formula; space group; system; functional; WF [eV]
Ta3V3Co11Si31; Imm2, #44; (010) slab; ML-r2SCAN; 4.7